Co₂Ga₂HfIr₂Ti [R3m]
functional: ML-r2SCAN
S-wave velocity VS: 2.5 km s⁻¹

CaPSiSr [P3̄]
functional: ML-r2SCAN
S-wave velocity VS: 3.2 km s⁻¹

BaIn₂LaPd₂ [P3̄m1]
functional: ML-r2SCAN
S-wave velocity VS: 1.2 km s⁻¹

MgO₂Sn [R3̄m]
functional: ML-r²SCAN+rVV10
S-wave velocity VS: 3.1 km s⁻¹

Au₃Pd₄V₂ [C2/m]
functional: ML-r2SCAN
S-wave velocity VS: 2.1 km s⁻¹

FeIr₁₂Pd₂Rh₆Zn₃ [P4/mmm]
functional: ML-r2SCAN
S-wave velocity VS: 2.8 km s⁻¹

Ag₂GaMnTe₄ [I4̄]
functional: ML-r²SCAN+rVV10
S-wave velocity VS: 1.2 km s⁻¹

Ge₂La₆SeTe₃ [C2/m]
functional: ML-r2SCAN
S-wave velocity VS: 2.3 km s⁻¹

FeRuTe₄ [P2/m]
functional: ML-r2SCAN
S-wave velocity VS: 3.0 km s⁻¹

wesselsite (CuO₁₀Si₄Sr)
functional: ML-r2SCAN
S-wave velocity VS: 3.4 km s⁻¹

Y2ScGaC3 [I213]
functional: ML-r2SCAN
S-wave velocity VS: 3.6 km s⁻¹

La2CaZrIr4 [P2/m]
functional: ML-r2SCAN
S-wave velocity VS: 1.8 km s⁻¹

BeHK₂S₄Sb [P1̄]
functional: ML-r²SCAN+rVV10
S-wave velocity VS: 2.1 km s⁻¹

weberite O₇Sb₂Sr₂
functional: ML-r2SCAN
S-wave velocity VS: 3.9 km s⁻¹

Sc₃Zr₂ [C2/c]
functional: ML-r2SCAN
S-wave velocity VS: 3.0 km s⁻¹

BaBiDy [I4/mmm]
functional: ML-r²SCAN+rVV10
S-wave velocity VS: 1.6 km s⁻¹

PtSb₂Si [C2/c]
functional: ML-r2SCAN
S-wave velocity VS: 2.5 km s⁻¹

InSi₂Y₂ [P4/mbm]
functional: ML-r2SCAN
S-wave velocity VS: 3.0 km s⁻¹

CrSb₂Zr₅ [I4/mcm]
functional: ML-r2SCAN
S-wave velocity VS: 2.8 km s⁻¹

Na₂Se [Fm3̄m]
functional: ML-r2SCAN
S-wave velocity VS: 2.5 km s⁻¹

Cr₄₈NiZn₇Zr₈ [Pm3̄]
functional: ML-r2SCAN
S-wave velocity VS: 3.3 km s⁻¹

CTaV [P3m1]
functional: ML-r2SCAN
S-wave velocity VS: 3.3 km s⁻¹

PdAgSb2 [P-3m1]
functional: ML-r2SCAN
S-wave velocity VS: 1.5 km s⁻¹

Ag₂BaCa₃Pt₆Si₉ [Cmcm]
functional: ML-r2SCAN
S-wave velocity VS: 2.5 km s⁻¹

Ba₄GaZn [P4/mmm]
functional: ML-r²SCAN+rVV10
S-wave velocity VS: 1.5 km s⁻¹

Cu₄SnSr [F4̄3m]
functional: ML-r2SCAN
S-wave velocity VS: 2.2 km s⁻¹

H₁₄Si₁₀ [R3c]
functional: ML-r²SCAN+rVV10
S-wave velocity VS: 2.2 km s⁻¹

BaBiGaO₄ [C2/m]
functional: ML-r2SCAN
S-wave velocity VS: 1.8 km s⁻¹

As₄MgPd₆ [P6̄m2]
functional: ML-r2SCAN
S-wave velocity VS: 1.6 km s⁻¹

Ag2MgSnSe3S [Cm]
functional: ML-r²SCAN+rVV10
S-wave velocity VS: 1.6 km s⁻¹

Al₂O₅Sr₂ [Fmmm]
functional: ML-r²SCAN+U
S-wave velocity VS: 3.9 km s⁻¹

Al₃Ba₅Mg₃Sr₄Zr₁₂ [P6̄m2]
functional: ML-r2SCAN
S-wave velocity VS: 2.1 km s⁻¹